ML-DD-r²SCANH with spin-orbit coupling predicts that Rb2Te2O7 in C2/c has a predicted band gap Eg of 5.27 eV.

ML-DFT-HSE06 gives Ge3 N2 Zn9 in #164 a predicted band gap Eg of 0.00 eV.

ML-DFT-HSE06 predicts that Bi1 In1 Nb3 in #187 has a predicted band gap Eg of 0.00 eV.

ML-DD-r²SCANH with spin-orbit coupling gives Na3 Se6 Ti1 Y2 in #164 a predicted band gap Eg of 1.87 eV.

ML-DFT-HSE06 gives Na2Ta(PGe4)2 in P-3 a predicted band gap Eg of 0.00 eV.

ML-HSE06+D3 gives Ga3 Mn2 Se7 in #174 a predicted band gap Eg of 0.16 eV.

ML-DFT-HSE06 predicts that CaZn2Te3 in Imm2 has a predicted band gap Eg of 2.46 eV.

ML-DFT-HSE06 gives As1 La3 Te3 in #214 a predicted band gap Eg of 0.97 eV.

ML-DFT-HSE06 gives Fr4 H1 P1 in #108 a predicted band gap Eg of 0.88 eV.

ML-DFT-HSE06 predicts that Mo1 S3 Te1 in #62 has a predicted band gap Eg of 0.87 eV.

ML-DFT-HSE06 predicts that C14H16Ag2F6N6O8Se2 in C2/m has a predicted band gap Eg of 2.70 eV.

ML-DFT-HSE06 gives Cl6 Co1 Cs1 Pu1 in #5 a predicted band gap Eg of 3.16 eV.

ML-DFT-HSE06 gives PbY4Ti3O14 in R-3m a predicted band gap Eg of 3.87 eV.

ML-DFT-HSE06 gives Na2Gd2B2TeO10 in P21/c a predicted band gap Eg of 5.11 eV.

ML-DFT-HSE06 gives Cs2 I6 Sb1 Tl1 in #160 a predicted band gap Eg of 1.43 eV.

ML-DFT-HSE06 gives Mg3 Mn2 O6 in #139 a predicted band gap Eg of 2.67 eV.